ScPt3/O-terminated diamond(111) interface by ML-r2SCAN with HSE06 band edges (remark: this method failed a lab check) → electron barrier height 4.1 eV
Hf2Pd/AlN(000-1) interface by ML-r2SCAN with HSE06 band edges (remark: this method failed a lab check) → electron barrier height 1.6 eV
ScB2 on Si(110), with segregated Pd by ML-r2SCAN with HSE06 band edges (remark: this method failed a lab check) → electron barrier height 0.6 eV
ZrMo2/AlGaN2(0001) interface by ML-r2SCAN with HSE06 band edges (remark: this method failed a lab check) → electron barrier height 1.1 eV
Hf2Pd/CdTe(110) interface by ML-r2SCAN with HSE06 band edges (remark: this method failed a lab check) → electron barrier height -0.1 eV
YS on Ga2AsP(110) by ML-r2SCAN with HSE06 band edges (remark: this method failed a lab check) → electron barrier height 1.2 eV
ZrC/diamond(001) interface by ML-r2SCAN with HSE06 band edges (remark: this method failed a lab check) → electron barrier height 4.1 eV
PdIn/AlP(001) interface by ML-r2SCAN with HSE06 band edges (remark: this method failed a lab check) → electron barrier height 0.9 eV
ScP/ZnO(000-1) interface by ML-r2SCAN with HSE06 band edges (remark: this method failed a lab check) → electron barrier height 0.2 eV
Mo2N on O-terminated diamond(110) by ML-r2SCAN with HSE06 band edges (remark: this method failed a lab check) → electron barrier height 3.6 eV
Pd3B/diamond(111) interface by ML-r2SCAN with HSE06 band edges (remark: this method failed a lab check) → electron barrier height 4.2 eV
Pt2Si/AlGaSb2(110) interface by ML-r2SCAN with HSE06 band edges (remark: this method failed a lab check) → electron barrier height 0.4 eV
Hf3Si2/SiGe(110) interface by ML-r2SCAN with HSE06 band edges (remark: this method failed a lab check) → electron barrier height 0.6 eV
Mo3Si/Cd2SeTe(110) interface by ML-r2SCAN with HSE06 band edges (remark: this method failed a lab check) → electron barrier height -0.2 eV
Zr3In/4H-SiC(000-1) interface by ML-r2SCAN with HSE06 band edges (remark: this method failed a lab check) → electron barrier height 1.0 eV
ZrB12/6H-SiC(000-1) interface by ML-r2SCAN with HSE06 band edges (remark: this method failed a lab check) → electron barrier height 1.5 eV
Ta3Au/CdSe(0001) interface by ML-r2SCAN with HSE06 band edges (remark: this method failed a lab check) → electron barrier height -0.4 eV
VN on c-BN(001) by ML-r2SCAN with HSE06 band edges (remark: this method failed a lab check) → electron barrier height 3.7 eV
HfW2/GaAs(001) interface by ML-r2SCAN with HSE06 band edges (remark: this method failed a lab check) → electron barrier height 0.5 eV
Sc5Si3/Si(001) interface, with Sr segregation by ML-r2SCAN with HSE06 band edges (remark: this method failed a lab check) → electron barrier height 0.1 eV
Ca5Si3/GaN(000-1) interface by ML-r2SCAN with HSE06 band edges (remark: this method failed a lab check) → electron barrier height 1.3 eV
NiGe on AlGaN2(0001) by ML-r2SCAN with HSE06 band edges (remark: this method failed a lab check) → electron barrier height 2.0 eV
Ti2Cu3/CdSe(000-1) interface by ML-r2SCAN with HSE06 band edges (remark: this method failed a lab check) → electron barrier height 0.1 eV
NbNi3/GaN(000-1) interface by ML-r2SCAN with HSE06 band edges (remark: this method failed a lab check) → electron barrier height 1.0 eV
TaIr/ZnO(0001) interface by ML-r2SCAN with HSE06 band edges (remark: this method failed a lab check) → electron barrier height -0.6 eV
ZrIr3/O-terminated diamond(001) interface by ML-r2SCAN with HSE06 band edges (remark: this method failed a lab check) → electron barrier height 3.5 eV
ScP/O-terminated diamond(111) interface by ML-r2SCAN with HSE06 band edges (remark: this method failed a lab check) → electron barrier height 3.8 eV
Fe3N/4H-SiC(000-1) interface by ML-r2SCAN with HSE06 band edges (remark: this method failed a lab check) → electron barrier height 1.3 eV
ZrZn/CdSe(0001) interface by ML-r2SCAN with HSE06 band edges (remark: this method failed a lab check) → electron barrier height -0.4 eV
NbAu2 on AlN(000-1) by ML-r2SCAN with HSE06 band edges (remark: this method failed a lab check) → electron barrier height 2.6 eV
Ta2Ni/c-BN(001) interface by ML-r2SCAN with HSE06 band edges (remark: this method failed a lab check) → electron barrier height 3.2 eV
MoNi4 on SiGe(001) by ML-r2SCAN with HSE06 band edges (remark: this method failed a lab check) → electron barrier height 0.7 eV